Machine-learning estimates, not calculations

GeO2 in P42/mnm, Be migration by the vacancy mechanism, rutile, on Ge's site, paired with a vacancy of Ge, charge -6 by ML-estimated HSE06 → migration barrier 2.2 eV
diamond-cubic elemental silicon, arsenic hopping between interstitial positions, neutral charge state by surrogate r²SCAN → migration barrier 0.34 eV
alpha-gallium(III) nitride, Cu_i–Li_i pair by ML-HSE06 → binding energy (positive if they attract) (Cu_i(+1) + Li_i(+1) → Cu_i–Li_i(+2)) -0.14 eV
diamond-cubic germanium, nickel hopping between interstitial positions, 1+ charge state by surrogate r²SCAN → migration barrier 0.16 eV
zircon-type hafnium orthosilicate, Re_Hf–W_Hf pair by surrogate HSE06 (remark: shallow levels aren't counted) → transition level below conduction band (-4/-5) 0.22 eV
orthorhombic hafnium dioxide in Pca21, Ca_Hf–Fe_i pair by estimated HSE06 → binding energy (positive if they attract) (Ca_Hf(-2) + Fe_i(+2) → Ca_Hf–Fe_i(0)) 1.2 eV
α-quartz silicon dioxide in P3221, Li_i–O_i pair by surrogate HSE06 → binding energy (positive if they attract) (between neutral defects) 4.97 eV
beta-Ga2O3 in C2/m, Nb on Ga's site next to Se on O's site by surrogate HSE06 → binding energy (positive if they attract) (Nb_Ga(+2) + Se_O(0) → Nb_Ga–Se_O(+2)) -0.11 eV
rock-salt magnesia, Ca_Mg–Te_O pair by ML-HSE06 (remark: shallow levels aren't counted) → transition level above valence band (+1/0) 1.7 eV
zinc-blende gallium(III) arsenide, Ni_i–O_i pair by ML-predicted HSE06 → binding energy (positive if they attract) (Fermi level at mid-gap) 0.33 eV
3C-carborundum, chlorine hopping between interstitial positions, 3+ charge state by ML-HSE06 → migration barrier 2.76 eV
ordered crystalline indium gallium zinc oxide, calcium hopping between interstitial positions, 2+ charge state by surrogate r²SCAN → migration barrier 1.18 eV
2H-WSe2 in P63/mmc, interstitial H next to interstitial Na by ML-predicted HSE06 → binding energy (positive if they attract) (H_i(+1) + Na_i(+1) → H_i–Na_i(+2)) -0.35 eV
wurtzite zinc(II) oxide, Be_i–Na_i pair by estimated HSE06 (remark: shallow levels aren't counted) → transition level above valence band (+3/+1) 2.34 eV
BeO in P63mc, Cu migration by the vacancy mechanism, wurtzite, on Be's site, paired with a vacancy of Be, charge -2 by ML-predicted r²SCAN → migration barrier 1.92 eV
wurtzite aluminium nitride in P63mc, O_N–Sr_Al pair by ML-predicted HSE06 → binding energy (positive if they attract) (Fermi level at mid-gap) 1.59 eV
rutile stannic oxide, V_Sn–Be_i pair by ML-HSE06 (remark: shallow levels aren't counted) → transition level above valence band (+1/-1) 1.32 eV
monoclinic ZrO2 in P21/c, Nb on Zr's site next to interstitial C by surrogate HSE06 → binding energy (positive if they attract) (Fermi level at the host's own trapped hole's level) -0.32 eV
Y2O3 in Ia-3, B migration by the interstitial mechanism, bixbyite, charge +3 by estimated r²SCAN → migration barrier 1.73 eV
monoclinic hafnium zirconate in Pc, Sb_Zr–O_i pair, long-range-ordered alloy by estimated HSE06 (remark: shallow levels aren't counted) → transition level above valence band (+1/-1) 2.07 eV
rhombohedral lanthanum aluminum oxide, sulfur hopping between interstitial positions, neutral charge state by ML-estimated r²SCAN → migration barrier 1.25 eV
bixbyite indium sesquioxide in Ia-3, K_In–Y_In pair by ML-estimated HSE06 → binding energy (positive if they attract) (K_In(-2) + Y_In(0) → K_In–Y_In(-2)) -0.01 eV
bixbyite scandium(III) oxide, tungsten hopping between interstitial positions, 3+ charge state by estimated r²SCAN → migration barrier 2.41 eV
θ-Al2O3 in C2/m, Ag on Al's site next to Sn on Al's site by ML-HSE06 → binding energy (positive if they attract) (Ag_Al(-1) + Sn_Al(+1) → Ag_Al–Sn_Al(0)) 0.61 eV